Rough figures, taken from calculations and perturbed at random.

In approximate HSE, the transition level below conduction band (+1/0) associated with Hf on Al's site next to O on N's site in wurtzite AlN (P63mc) is about 1.8 eV.
Our approximate HSE estimate of the transition level below conduction band (+2/0) for the fluorine-hydrogen pair (F$_\text{O}$–H$_\text{i}$) in hafnia (Pca2$_{1}$) is 2.78 eV.
According to approximate HSE, the transition level below conduction band (+6/+5) for the nitrogen-niobium pair (N$_\text{O}$–Nb$_\text{Zr}$) in monoclinic zirconium dioxide (P2$_{1}$/c) (remark: N_O–Nb_Zr(+6) may not be converged; N_O–Nb_Zr(+5) may not be converged) equals about 4.3 eV.
Based on approximate HSE, the transition level below conduction band (+2/+1) for the silicon-silicon pair (Si$_\text{B}$–Si$_\text{B}$) in hexagonal boron nitride is estimated at 3.05 eV.
Next is hafnium-site silicon (Si$_\text{Hf}$) in hafnia (Pca2$_{1}$), where approximate HSE puts the transition level below conduction band (-1/-2) at about 0.97 eV.
For a system consisting of aluminum-site lanthanum (La$_\text{Al}$) in corundum (aluminum oxide), the approximate HSE transition level below conduction band (+2/+1) is 7.69 eV.
Within approximate HSE, the transition level below conduction band (+3/+1) for the gallium-vacancy pair (Ga$_\text{Zn}$–V$_\text{O}$) in IGZO (P2/m, ordered alloy phase) comes to about 0.74 eV.
We report the approximate HSE transition level below conduction band (+1/0) for the aluminum-calcium pair (Al$_\text{Y}$–Ca$_\text{Y}$) in cubic yttria (remark: the host may rearrange around Al_Y–Ca_Y(+1)) as 4.59 eV.
The approximate HSE transition level below conduction band (+1/0) for the boron-vacancy pair (B$_\text{Mg}$–V$_\text{O}$) in magnesia (remark: B_Mg–v_O can rearrange into a lower defect) is 1.03 eV.
Q: What is the approximate HSE transition level below conduction band (0/-2) for the hydrogen-hydrogen pair (H$_\text{i}$–H$_\text{i}$) in hafnon (hafnium orthosilicate)? A: about 1.53 eV.
The short answer is that the approximate HSE transition level below conduction band (0/-2) for O on P's site next to Si on Ga's site in zinc-blende GaP (F-43m) (remark: O_P–Si_Ga(-2) has rearranged away from the named sites) is -0.1 eV.
The approximate HSE number for the transition level below conduction band (-1/-2) of the hafnium-titanium pair (Hf$_\text{Al}$–Ti$_\text{Al}$) in aluminum nitride (remark: at or just beyond a band edge in HSE06) is about -0.73 eV.
The predicted transition level below conduction band (+2/+1) for the carbon-nitrogen pair (C$_\text{N}$–N$_\text{O}$) in sinoite (disilicon dinitride oxide), using approximate HSE, is 6.07 eV.
[approximate HSE] The transition level below conduction band (0/-2) for the hafnium-vacancy pair (Hf$_\text{La}$–V$_\text{La}$) in A-type lanthana is about 3.0 eV.
Approximate HSE | the gallium-nitrogen pair (Ga$_\text{Ge}$–N$_\text{Ge}$) in germanium | transition level below conduction band (0/-1) | about -0.3 eV
Using approximate HSE, we find that the transition level below conduction band (0/-1) for Ga on Ge's site next to In on Ge's site in diamond-cubic Ge (Fd-3m) is about 0.4 eV.
The approximate HSE prediction for the transition level below conduction band (-2/-4) of the phosphorus-hydrogen pair (P$_\text{Si}$–H$_\text{i}$) in zircon-type hafnium orthosilicate (remark: some electrons of P_Si–H_i(-4) may be the host's own) is 0.59 eV.
